Surrogate-model predictions

Crystal, Theory, Remark, W_sep [J/m²]
tetragonal CrO₂(101)/rhombohedral KErTe₂(0001) junction, ML-predicted r2SCAN+rVV10, this method failed a lab check: work of separation, 0.62
cubic ScAl₃(110)/β-Mo₂N(001) junction, ML-predicted r2SCAN+rVV10, -, 3.33
hexagonal PtSn(101̄0)/hexagonal PdTe(101̄1) junction, ML-predicted r2SCAN+rVV10, -, 1.36
rock-salt LiF(100)/cubic CoCr₂O₄(100) junction, ML-predicted r2SCAN+rVV10, -, 0.67
L12 CuAu₃(111)/monoclinic MgWO₄(110) junction, ML-predicted r2SCAN+rVV10, this method failed a lab check: work of separation, 0.61
I4/mmm WSi2(101) on Pnnm CaCl2(100), ML-predicted r2SCAN+rVV10, this method failed a lab check: work of separation, 0.35
trigonal Sb₂Te(0001)/monoclinic Ga₄GeO₈(201̄) junction, ML-predicted r2SCAN+rVV10, this method failed a lab check: work of separation, 0.39
Pm-3m HoTl(110) on Fm-3m RbI(110), ML-predicted r2SCAN+rVV10, this method failed a lab check: work of separation, 0.53
I4/mcm Fe2B(001) on Pnma HfSi(001), ML-predicted r2SCAN+rVV10, -, 3.82
P4/mmm TaRu(110) on Pm-3m ZrRh3(110), ML-predicted r2SCAN+rVV10, -, 5.57
cubic Ba₃SnO(111)/WC-type MoP(0001) junction, ML-predicted r2SCAN+rVV10, -, 2.22
cubic GaSb(110)/cuprite Cu₂O(110) junction, ML-predicted r2SCAN+rVV10, -, 1.26
cubic Fe(100)/cubic AuZn(110) junction, ML-predicted r2SCAN+rVV10, -, 3.05
cubic BaO(100)/cubic RbBr(110) junction, ML-predicted r2SCAN+rVV10, -, 0.27
Ccce AuSn4(010) on Pmna PdP2O6(010), ML-predicted r2SCAN+rVV10, this method failed a lab check: work of separation, 0.63
L12 Ni₃Si(110)/trigonal Pr₂O₃(0001) junction, ML-predicted r2SCAN+rVV10, this method failed a lab check: work of separation, 2.11
Fm-3m Rh(111) on P4/nmm InBi(001), ML-predicted r2SCAN+rVV10, -, 2.33
tetragonal MnPd(001)/cubic InP(110) junction, ML-predicted r2SCAN+rVV10, this method failed a lab check: work of separation, 2.39
cubic ZrMo₂(110)/hexagonal NbAu₂(101̄0) junction, ML-predicted r2SCAN+rVV10, -, 4.81
bcc Li(100)/C15 LuIr₂(100) junction, ML-predicted r2SCAN+rVV10, -, 2.72
tetragonal Pt₃Ge(101)/hexagonal WC(101̄0) junction, ML-predicted r2SCAN+rVV10, -, 3.49
L12 CuAu₃(110)/cubic RbGeI₃(110) junction, ML-predicted r2SCAN+rVV10, this method failed a lab check: work of separation, 0.71
tetragonal FePd(001)/orthorhombic InS(010) junction, ML-predicted r2SCAN+rVV10, this method failed a lab check: work of separation, 2.53
monoclinic Ta₆S(100)/cubic HfB₁₂(110) junction, ML-predicted r2SCAN+rVV10, -, 4.91
I4/mmm Y2BiO2(103) on Fm-3m ScS(100), ML-predicted r2SCAN+rVV10, -, 0.99
tetragonal HfH₂(112)/cubic Ca₃SnO(110) junction, ML-predicted r2SCAN+rVV10, this method failed a lab check: work of separation, 1.54
cubic SnTe(100)/trigonal SnSe₂(0001) junction, ML-predicted r2SCAN+rVV10, -, 0.33
pyrochlore Bi₂Ru₂O₇(111)/β-PbF₂(111) junction, ML-predicted r2SCAN+rVV10, this method failed a lab check: work of separation, 0.91
C15 LuIr₂(100)/monoclinic TaSb₂(001) junction, ML-predicted r2SCAN+rVV10, -, 4
CsCl-type PrHg(110)/CsCl-type NdCd(110) junction, ML-predicted r2SCAN+rVV10, -, 2.13
tetragonal LaOBr(001)/rhombohedral CuAlO₂(011̄2) junction, ML-predicted r2SCAN+rVV10, -, 0.34
R32 Ni3Se2(10-11) on R-3m LiRhO2(10-14), ML-predicted r2SCAN+rVV10, this method failed a lab check: work of separation, 1.46